Formula	Space group	Case	Theory	Remark	Result
(Y2O3)0.852(SiO2)0.148 glass	-	-	ML-r2SCAN+rVV10	a learned potential made the glass	Young's modulus 110 GPa
bcc Ta	-	W in dilute solid solution	ML-r2SCAN meta-GGA	-	heat of solution from its element -0.17 eV
Se9H10I2O	#2	-	ML-r2SCAN+rVV10	-	hole mass 2.32 m_e
a-Al2O3 with a largely disordered VZr overlayer	-	-	ML-r2SCAN meta-GGA	a learned potential made the glass	unrelaxed work of separation 4.06 J/m²
Pb2ZrTiO6	#99	fluorine replacing oxygen	ML-HSE06 hybrid DFT	further charges may be stable	transition level above valence band (+1/0) 2.85 eV
Mg2ZnHgTe4	#37	-	ML-r2SCAN+rVV10	-	shear modulus 15.0 GPa
MgV2O6	R-3	-	ML-r2SCAN meta-GGA	without LO-TO splitting	top optical phonon 925 cm⁻¹
Hf5Te4(110) [I4/m]/BaSnO3(100) [Pm-3m] Schottky contact	-	-	ML-r2SCAN+rVV10 with HSE06 band edges	this method failed a lab check	electron barrier -0.58 eV
LaRh(010) [Cmcm]/SnF4(001) [I4/mmm] Schottky contact	-	-	ML-r2SCAN+rVV10 with HSE06 band edges	this method failed a lab check	electron barrier -0.07 eV
AgLaSe2	#122	antisite silver on the lanthanum sublattice	ML-HSE06 hybrid DFT	further charges may be stable	transition level above valence band (0/-1) 0.14 eV
CaScMn2GeClF4	#2	-	ML-r2SCAN meta-GGA	-	energy of formation -2.63 eV per atom
Si3N4	#176	N/Si site exchange, charge: 0	ML-r2SCAN meta-GGA	-	energy to exchange two nearby atoms 11.37 eV
Fm-3m HfN(100) on R-3 MgTiO3(0001)	-	-	ML-r2SCAN+rVV10 with HSE06 band edges	this method failed a lab check	electron barrier 0.43 eV
Sc2CoMnO6	#148	-	ML-PBEsol+U	without LO-TO splitting	top optical phonon 647 cm⁻¹
Ge30Sb11Te59 glass	-	-	ML-r2SCAN+rVV10	a learned potential made the glass	density 5.61 g/cm³
Li2Ba5F12	#1	-	ML-HSE06 hybrid DFT	-	predicted band gap 8.26 eV
Zn3Si	#59	Zn/Si site exchange, charge: 0	ML-r2SCAN meta-GGA	-	energy to exchange two nearby atoms 0.07 eV
BaSr2Be6As6	#162	antisite arsenic on the beryllium sublattice, at the chemical potential limit most favorable to the defect	ML-r2SCAN+rVV10 with HSE06 band edges	further charges may be stable	formation energy with Fermi level in mid gap 2.00 eV
chalcopyrite MgSnP2	-	Sn/Mg site exchange, charge: 0	ML-r2SCAN meta-GGA	-	energy to exchange two nearby atoms 1.05 eV
Gd3YO6	#148	-	ML-r2SCAN meta-GGA	-	electronic permittivity by r2SCAN 3.90
InSn2Se4	#166	(10-17) slab	ML-rev-vdW-DF2	-	work function 4.84 eV
Ba2LuZrHO5	#26	(110) slab	ML-r2SCAN meta-GGA	-	surface energy 0.99 J/m²
La	Fm-3m	dilute Cu solute	ML-r2SCAN meta-GGA	-	heat of solution from its element 0.47 eV
bilayer TaCoTe2	-	-	ML-r2SCAN+rVV10	this method failed a lab check	work of separation 0.372 J/m²
La6Ni2N	#14	(10-4) slab	an ML model of the study of adsorption in HSE06 (starting from r2SCAN's structures)	-	adsorption energy of H by HSE06 -1.00 eV
LiAlSi2O6	#15	scandium replacing aluminum, at the chemical potential limit most favorable to the defect	ML-r2SCAN with HSE06 band edges	further charges may be stable	formation energy with Fermi level in mid gap 0.33 eV
(Ta2O5)0.626(HfO2)0.26(SiO2)0.114 glass	-	-	ML-r2SCAN+rVV10	a learned potential made the glass	formation energy -3.12 eV/atom
K2SeO3	#8	-	ML-HSE06 hybrid DFT	-	electronic permittivity 2.49
LiNb3Ga2Cu2Au8	#12	-	ML-r2SCAN meta-GGA	-	resistivity at 300 K 37.8 μΩ cm
palmierite-type Sr3V2O8	-	(01-15) slab	an ML model of the study of adsorption in HSE06+D4 (starting from r2SCAN's structures)	-	adsorption energy of CO by HSE06+D4 -0.50 eV
amorphous SiO2/HfO2 with an oxide layer of 75% La and 25% Pm	-	-	ML-r2SCAN meta-GGA	a learned potential made the glass; this method failed a lab check; the HfO2 is largely crystalline	threshold shift -0.626 V
ThBe3Tl8Si3Se15	#5	-	ML-r2SCAN+rVV10	-	hole mass 0.88 m_e